Surrogate-model predictions

Within estimated HSE06, the As_Sc-H_i complex in bixbyite Sc2O3 (remark: shallow levels aren't counted) is found to have a transition level for +1/-1 relative to the VBM of 3.63 eV.
N on O's site next to interstitial N in monoclinic HfO2 (space group P21/c) was studied in ML-predicted HSE06 (remark: shallow levels aren't counted), where its position of the -2/-4 level above the VBM equals 4 eV.
The 1NN complex of substitutional Ag on the C site with Sb on the C sublattice in 4H-SiC was studied in ML-HSE06 (remark: shallow levels aren't counted), where its location of ε(0/-1) above the valence band edge equals 2.07 eV.
Within ML-estimated HSE06, F on N's site next to P on B's site in h-BN (remark: shallow levels aren't counted) is found to have a thermodynamic -1/-2 level above the valence band of 5.23 eV.
A nearest-neighbor pair of a Na_i interstitial and an extra, interstitial hydrogen atom in bulk 2H-WSe2 was studied in ML-predicted HSE06 (remark: shallow levels aren't counted), where its energy of the +1/0 transition above the valence band top equals 1.2 eV.
The As-on-O substitution adjacent to Be occupying one Al site in α-Al2O3 was studied in ML-predicted HSE06 (remark: shallow levels aren't counted), where its ε(0/-1) − E_V equals 3.37 eV.
Within ML-HSE06, a nearest-neighbor pair of Sb on the Ga site and As at an O site in β-Ga2O3 (space group C2/m) (remark: shallow levels aren't counted) is found to have a thermodynamic charge transition level (+3/+1) from the valence band of 1.52 eV.
The F_i-Li_i pair in c-Si was studied in estimated HSE06 (remark: shallow levels aren't counted), where its (+2/0) level measured from the valence band maximum equals 0.29 eV.
As at a site normally held by N and the Sc-on-Al substitution side by side in 2H-AlN was studied in ML-HSE06 (remark: shallow levels aren't counted), where its thermodynamic +3/+2 level above the valence band equals 0.55 eV.
A complex of Ga replacing a Si atom and a Si_i interstitial in β-Si3N4 was studied in surrogate HSE06 (remark: shallow levels aren't counted), where its energy of the 0/-1 transition above the valence band top equals 4.02 eV.